Predictions of a model fitted to DFT for possibly hypothetical materials

According to ML-r²SCANh, Sr3Al2O6 in P-4m2 has a formation energy of -3.16 eV/atom.